{"compound": "triclinic In4Sn3O12(01-1)/tetragonal PrSF(001) heterointerface", "method": "ML-r²SCAN+rVV10 with HSE06 band edges", "remark": "4f levels left out", "valence band offset of the film with respect to the substrate [eV]": -1.56}
{"compound": "rhombohedral B6P(0001)/orthorhombic CsO(013) heterointerface", "method": "ML-r²SCAN+rVV10 with HSE06 band edges", "valence band offset of the film with respect to the substrate [eV]": -1.46}
{"compound": "tetragonal BaS3(001)/monoclinic GdTaO4(010) heterointerface", "method": "ML-r²SCAN+rVV10 with HSE06 band edges", "remark": "4f levels left out", "valence band offset of the film with respect to the substrate [eV]": 2.12}
{"compound": "Fm-3m NaBr(110) on I-42d CuInS2(110)", "method": "ML-r²SCAN+rVV10 with HSE06 band edges", "valence band offset of the film with respect to the substrate [eV]": -2.32}
{"compound": "tetragonal CuGaS2(110)/orthorhombic Ca2SnO4(101) heterointerface, lattice match 2", "method": "ML-r²SCAN+rVV10 with HSE06 band edges", "valence band offset of the film with respect to the substrate [eV]": 2.08}
{"compound": "cubic ZnTe(110)/tetragonal Cu2ZnSiTe4(001) heterointerface", "method": "ML-r²SCAN+rVV10 with HSE06 band edges", "valence band offset of the film with respect to the substrate [eV]": -0.97}
{"compound": "P-3m1 SnS2(0001) on Cmc21 BaZnF4(010)", "method": "ML-r²SCAN+rVV10 with HSE06 band edges", "valence band offset of the film with respect to the substrate [eV]": 1.76}
{"compound": "P-3m1 HfSe2(0001) on I4/mmm K2MgH4(001)", "method": "ML-r²SCAN+rVV10 with HSE06 band edges", "valence band offset of the film with respect to the substrate [eV]": -0.33}
{"compound": "Imma Zn2SnO4(001) [spinel (100)] on R-3m TlErS2(0001), fit 2", "method": "ML-r²SCAN+rVV10 with HSE06 band edges", "remark": "4f levels left out", "valence band offset of the film with respect to the substrate [eV]": -2.38}
{"compound": "tetragonal ZnAl2Te4(001)/tetragonal Cu2ZnSnS4(100) heterointerface", "method": "ML-r²SCAN+rVV10 with HSE06 band edges", "valence band offset of the film with respect to the substrate [eV]": 0.38}
{"compound": "cubic NaF(100)/orthorhombic LaBO3(011) heterointerface", "method": "ML-r²SCAN+rVV10 with HSE06 band edges", "valence band offset of the film with respect to the substrate [eV]": -2.34}
{"compound": "tetragonal Li2CN2(101)/cubic CdO(100) heterointerface", "method": "ML-r²SCAN+rVV10 with HSE06 band edges", "valence band offset of the film with respect to the substrate [eV]": 0.19}
{"compound": "trigonal BeF2(10-11)/rhombohedral CuAlO2(01-12) heterointerface", "method": "ML-r²SCAN+rVV10 with HSE06 band edges", "valence band offset of the film with respect to the substrate [eV]": -5.96}
{"compound": "cubic BaSnO3(110)/cubic La2Zr2O7(110) heterointerface", "method": "ML-r²SCAN+rVV10 with HSE06 band edges", "valence band offset of the film with respect to the substrate [eV]": -0.59}
{"compound": "I-4 ZnAl2Se4(100) on P2/c ScNbO4(110)", "method": "ML-r²SCAN+rVV10 with HSE06 band edges", "valence band offset of the film with respect to the substrate [eV]": 1.22}
{"compound": "P21/m Zn3Mo2O9(001) on P-3c1 Mg4Nb2O9(0001)", "method": "ML-r²SCAN+rVV10 with HSE06 band edges", "valence band offset of the film with respect to the substrate [eV]": 0.13}
{"compound": "cubic LiBr(100)/tetragonal CaMoO4(001) heterointerface", "method": "ML-r²SCAN+rVV10 with HSE06 band edges", "valence band offset of the film with respect to the substrate [eV]": 1.61}
{"compound": "P21/c La2Si2O7(011) on R-3 La4Ti3O12(0001)", "method": "ML-r²SCAN+rVV10 with HSE06 band edges", "valence band offset of the film with respect to the substrate [eV]": -0.18}
{"compound": "hexagonal MoTe2(0001)/trigonal La2O2Se(01-11) heterointerface", "method": "ML-r²SCAN+rVV10 with HSE06 band edges", "valence band offset of the film with respect to the substrate [eV]": 0.12}
{"compound": "cubic NdN(100)/tetragonal GeO2(101) heterointerface", "method": "ML-r²SCAN+rVV10 with HSE06 band edges", "remark": "4f levels left out", "valence band offset of the film with respect to the substrate [eV]": 3.40}
{"compound": "trigonal BaMg2As2(10-11)/cubic CdTe(110) heterointerface", "method": "ML-r²SCAN+rVV10 with HSE06 band edges", "valence band offset of the film with respect to the substrate [eV]": 0.36}
{"compound": "tetragonal TeO2(100)/trigonal HfS2(0001) heterointerface", "method": "ML-r²SCAN+rVV10 with HSE06 band edges", "valence band offset of the film with respect to the substrate [eV]": 0.46}
{"compound": "tetragonal InGaAs2(001) [zincblende (100)]/orthorhombic Sb2Se3(101) heterointerface", "method": "ML-r²SCAN+rVV10 with HSE06 band edges", "valence band offset of the film with respect to the substrate [eV]": 1.07}
{"compound": "orthorhombic Ag3AsS4(010)/cubic CdF2(111) heterointerface", "method": "ML-r²SCAN+rVV10 with HSE06 band edges", "valence band offset of the film with respect to the substrate [eV]": 3.30}
{"compound": "rhombohedral RbHoO2(10-14)/hexagonal CaAgP(10-10) heterointerface", "method": "ML-r²SCAN+rVV10 with HSE06 band edges", "remark": "4f levels left out", "valence band offset of the film with respect to the substrate [eV]": -3.47}
{"compound": "tetragonal HfO2(100)/rhombohedral MgTiO3(01-12) heterointerface, lattice match 2", "method": "ML-r²SCAN+rVV10 with HSE06 band edges", "valence band offset of the film with respect to the substrate [eV]": 0.30}
{"compound": "P63mc ZnO(10-10) on R-3 ZnSnF6(01-12)", "method": "ML-r²SCAN+rVV10 with HSE06 band edges", "valence band offset of the film with respect to the substrate [eV]": 3.00}
{"compound": "monoclinic AlGa3N4(010) [wurtzite (11-20)]/hexagonal ZnO(10-10) heterointerface", "method": "ML-r²SCAN+rVV10 with HSE06 band edges", "valence band offset of the film with respect to the substrate [eV]": 0.60}
{"compound": "cubic Cu3NbS4(100)/orthorhombic CaZrO3(001) heterointerface", "method": "ML-r²SCAN+rVV10 with HSE06 band edges", "valence band offset of the film with respect to the substrate [eV]": 1.54}
{"compound": "cubic KZnF3(100)/tetragonal SrS2(001) heterointerface", "method": "ML-r²SCAN+rVV10 with HSE06 band edges", "valence band offset of the film with respect to the substrate [eV]": -3.11}
{"compound": "tetragonal Si3Ge(110) [diamond structure (100)]/rhombohedral Ba3P2O8(0001) heterointerface", "method": "ML-r²SCAN+rVV10 with HSE06 band edges", "valence band offset of the film with respect to the substrate [eV]": 2.40}
{"compound": "cubic SrN2O6(100)/monoclinic Ag2SiS3(001) heterointerface", "method": "ML-r²SCAN+rVV10 with HSE06 band edges", "valence band offset of the film with respect to the substrate [eV]": -3.65}